| formula | space group | functional | shear modulus [GPa] |
|---|---|---|---|
| Ca₆MgBe₂MoO₁₂ | Pmc2₁ | ML-r2SCAN+U | 66 |
| Pd₆ScO₈ | Fm3̄m | ML-DFT-r2SCAN | 32 |
| Zr9Al4Cr32O3 | I4/mmm | ML-DFT-r2SCAN | 87 |
| C₇H₈BAuO₂ | P2₁2₁2₁ | ML-r2SCAN+rVV10 | 6 |
| ScAgPtCu | I-4m2 | ML-DFT-r2SCAN | 47 |
| Cs₂Te₂Se | Cc | ML-r2SCAN+rVV10 | 8 |
| KSc2Hf3Na8O2 | P-6m2 | ML-DFT-r2SCAN | 10 |
| Ca₃Pt₃In₈ | Immm | ML-DFT-r2SCAN | 32 |
| Nb₂W₆Mn | P3̄m1 | ML-DFT-r2SCAN | 112 |
| niobium hemicarbide | P3̄m1 | ML-DFT-PBEsol | 103 |
| KRbPu2PO8 | P-421m | ML-r2SCAN+U | 41 |
| SrMo₆Te₆ | P6̄ | ML-r2SCAN+rVV10 | 25 |
| Y₈Sc₇VC₈ | P3m1 | ML-r2SCAN+rVV10 | 35 |
| La5Al12Pt3Rh | I4/mmm | ML-DFT-r2SCAN | 50 |
| Ca₂RhAl₃ | P6₃/mmc | ML-DFT-r2SCAN | 52 |
| ScTiN₂ | R3̄m | ML-DFT-r2SCAN | 193 |
| ordered In₀.₇₅Ga₀.₂₅P | P4̄3m | ML-r2SCAN+rVV10 | 38 |
| BaTi₈S₁₆ | P3̄m1 | ML-r2SCAN+rVV10 | 26 |
| TlIn7Te8Se4 | P1 | ML-r2SCAN+rVV10 | 12 |
| Ta4Cu4GeAu | I-4 | ML-DFT-r2SCAN | 76 |
| CaNb₂O₃(PO₄)₂ | C2/c | ML-DFT-r2SCAN | 55 |
| ordered Ta₁.₇₅Nb₀.₂₅CdO₆ | P1̄ | ML-r2SCAN+U | 75 |
| LiVO2Cl2 | I-42m | ML-r2SCAN+rVV10 | 11 |
| RbAgZrS₃ | P2₁/m | ML-r2SCAN+rVV10 | 20 |
| ordered Al₂Sn₀.₅Ge₀.₅Sb₂ | R3m | ML-r2SCAN+D4 | 32 |
| Fe₃O₃(OLi)₃·Li₂O | P2₁ | ML-r2SCAN+U+rVV10 | 43 |
| CuSc₆Br₁₀ | P1̄ | ML-r2SCAN+rVV10 | 18 |
| ScTa₂C₃ | C2/m | ML-DFT-r2SCAN | 218 |
| CsCuAu₂S₂ | C2/m | ML-r2SCAN+rVV10 | 8 |
| BiNaTe2 | Fddd | ML-r2SCAN+rVV10 | 19 |
| SrAuHg₄ | P6̄ | ML-DFT-r2SCAN | 9 |
| NaCa₇(O₂)₈ | P1 | ML-r2SCAN+U | 37 |